Surrogate-model predictions

ML-HSE06 run on gallium mononitride, complex formed by an interstitial O atom and a Zr dopant on a Ga site finished: pairing energy (Zr_Ga• + O_i× → (Zr_Ga–O_i)•, > 0 is attractive) = 0.61 eV
ML-predicted HSE06 run on aluminium nitride, complex formed by an O dopant on a N site and an O dopant on a N site (remark: shallow levels aren't counted) finished: transition level ε(0/2-) measured from the VBM = 5.57 eV
ML-HSE06 run on fluorite calcium difluoride, complex formed by a Sb dopant on a Ca site and a Mo dopant on a Ca site (remark: shallow levels aren't counted) finished: transition level ε(2+/+) measured from the VBM = 5.62 eV
ML-estimated HSE06 run on hafnium zirconate (Pc), complex formed by a P dopant on a Hf site and a P dopant on a Hf site, ordered arrangement of the alloy atoms (remark: shallow levels aren't counted) finished: transition level ε(2-/4-) measured from the VBM = 5.1 eV
ML-estimated HSE06 run on α-quartz SiO2 (P3221), C on Si's site next to Fe on Si's site finished: pairing energy (neutral defects, > 0 is attractive) = 0.69 eV
ML-HSE06 run on α-Al2O3 (R-3c), Be on Al's site next to C on Al's site (remark: shallow levels aren't counted) finished: transition level ε(2-/4-) measured from the VBM = 6.55 eV
ML-estimated HSE06 run on HfO2 (Pca21), vacancy of O next to interstitial Cr finished: pairing energy (V_O′ + Cr_i′ → (V_O–Cr_i)′′, > 0 is attractive) = 1.51 eV
ML-estimated HSE06 run on β-gallium sesquioxide, complex formed by a Sc dopant on a Ga site and a Cd dopant on a Ga site finished: pairing energy (Cd_Ga× + Sc_Ga× → (Cd_Ga–Sc_Ga)×, > 0 is attractive) = 0.07 eV